Every entry in this file is a machine-learned estimate of what the listed functional would return, not a calculated or measured result. Some random noise has been added.

For the binding energy (positive if they attract) (between neutral defects) for a complex of a Cu-for-Si substitution and a La-for-Ge substitution (CuSi–LaGe) in zinc-blende Si$_{0.5}$Ge$_{0.5}$ (ordered alloy), the ML-estimated HSE value is 2.4 eV.
For silicon occupying one Ge site at the junction of Y (hcp) and Ge(001) (remark: an idealized interface), ML-estimated r²SCAN gives the segregation energy per dopant atom as about -0.1 eV.
Next is a pair made of Mn at an interstitial site and a Se dopant on an O site (Mnᵢ–Se_O) in InGaZnO₄ (P2/m, alloy with ordered site occupancy), where ML-estimated HSE puts the pairing energy (positive means attraction) for neutral pair from neutral constituents at about 0.1 eV.
Method: ML-estimated r²SCAN; property: interfacial dopant segregation energy; structure: an extra oxygen atom between lattice sites at the plane of contact between Re and SiGe(001) (remark: an idealized interface); value: -1.27 eV.
Property: complex binding energy for neutral pair from neutral constituents (positive if bound); system: the Au_i–Ni_i center in zinc-blende SiGe (an ordered alloy); ML-estimated HSE value: 0.9 eV.
Property: segregation energy per atom (most stable interface position minus a position inside the semiconductor); system: a single tellurium atom replacing Si at an interface site in the Sc3In/Si(110) stack (remark: an idealized interface); ML-estimated r²SCAN value: -2.4 eV.
Method: ML-estimated HSE; property: pair binding energy (neutral defects, positive = bound); structure: the H-Mo pair (H(Ge)–Mo(Ge)) in Ge; value: about 2.3 eV.
ML-estimated r²SCAN work of separation (relaxed separated slabs minus the joined interface, per unit area, with the impurity on its preferred side) for W(110) on ZrN(001) with 2.4 atoms/nm² of hydrogen where the two meet (remark: not checked against measurements): 2.2 J/m².
The entry for a vacancy whose nearest neighbours include four Te in diamond-cubic germanium (Fd-3m, #227) after capturing an extra tantalum atom between lattice sites records the ML-estimated HSE incremental binding energy (separate cluster and interstitial minus the combined complex, all neutral) as 1.2 eV.
We report the ML-estimated r2SCAN+rVV10 relaxed separation energy per unit area for an interface holding zirconium at 3.9 atoms per nm² between Li(110) and α-silicon nitride-type Si3N4(0001) (remark: this method failed its lab check) as about 2.31 J/m².
We consider the Sc-F pair (Sc_i–F_O) in α-tin monoxide (#129), for which the ML-estimated HSE association energy (positive means attraction) for neutral pair from neutral constituents is about 0.71 eV.
